Compound & Space group & System & Functional & Remark & Result \\
\hline
TcW$_{23}$N$_{48}$ & C222, No. 21 & neutral Tc monovacancy (V$_{Tc}$), Tc-rich & ML-DFT-r2SCAN & - & energy of formation 4.42 eV \\
amorphous Si83B17 oxynitride with 64% N & - & - & ML-r²SCAN+rVV10 & a learned potential made the glass & elastic modulus 179 GPa \\
ordered Zn$_{2}$Ga$_{0.5}$Al$_{2.5}$S$_{6}$ & P1, No. 1 & - & ML-DFT-r2SCAN & - & formation enthalpy -1.08 eV/atom \\
SnIrZr & F-43m, No. 216 & - & ML-DFT-r2SCAN & - & plasma frequency 3.70 eV \\
CaSeO$_{3}$ & R3m, No. 160 & - & ML-DFT-r2SCAN & - & ε$_{elec}$ from r2SCAN 3.01 \\
La$_{x}$Y$_{1-x}$ScO$_{3}$ (x = 0.5)/BaZr$_{x}$Ti$_{1-x}$O$_{3}$ (x = 0.75) heterojunction, (001) orientation, at the in-plane lattice constant of SrHf$_{0.75}$Sn$_{0.25}$O$_{3}$ & - & - & an ML model of a dielectric-dependent hybrid + SOC & this method failed a lab check & conduction band offset (BaZr$_{0.75}$Ti$_{0.25}$O$_{3}$ relative to La$_{0.5}$Y$_{0.5}$ScO$_{3}$) -2.04 eV \\
amorphous lanthanum magnesium silicon oxide (Mg/(La+Mg+Si) = 0.2, Si/(La+Mg+Si) = 0.18) & - & - & ML-DFT-r2SCAN & a learned potential made the glass & predicted band gap including tail states 4.06 eV \\
a-Ge-As-Se (33 at.% As and 31 at.% Se, balance Ge) & - & - & ML-r²SCAN with HSE06's shift & a learned potential made the glass; this method failed a lab check & predicted Tauc gap energy E$_{T}$ 0.78 eV \\
Ta$_{2}$O$_{5}$(100) with a Rh(001) overlayer & - & - & ML-r²SCAN+rVV10 with HSE06 band edges & - & n-SBH 1.36 eV \\
Zr in Co at 450 K & - & - & ML-DFT-r2SCAN & - & free energy of solute segregation to grain boundaries -1.00 eV \\
amorphous SrO on SiGe3 & - & - & ML-r²SCAN with hybrid band edges & a learned potential made the glass; this method failed a lab check & ΔE$_{c}$ (SrO relative to SiGe$_{3}$) 1.33 eV \\
a-Si$_{0.628}$N$_{0.372}$:H (14 at.% H, mass density 2.564 g cm⁻³) & - & - & ML-DFT-r2SCAN & a learned potential made the glass & ε(0) 11.5 \\
Ca$_{x}$Pb$_{1-x}$ZrO$_{3}$ (x = 0.5)/La$_{x}$Bi$_{1-x}$ScO$_{3}$ (x = 0.5) heterojunction, (001) orientation, at the in-plane lattice constant of LaScO$_{3}$ & - & - & an ML model of a dielectric-dependent hybrid + SOC & this method failed a lab check & conduction band offset (La$_{0.5}$Bi$_{0.5}$ScO$_{3}$ relative to Ca$_{0.5}$Pb$_{0.5}$ZrO$_{3}$) -0.80 eV \\
a-Te-Na-Sb (19 at.% Na and 7 at.% Sb, balance Te) & - & - & ML-r²SCAN with HSE06's shift & a learned potential made the glass; this method failed a lab check & predicted Tauc gap energy E$_{T}$ 0.70 eV \\
Ca3Ge3Au2Se8S2 & P-1 & - & ML-r²SCAN+rVV10 & - & shear elastic modulus 12.7 GPa \\
SnCuLaS$_{3}$ & Pnma, No. 62 & (120)-oriented surface & ML-r²SCAN+rVV10 & - & VBM depth below vacuum 4.64 eV \\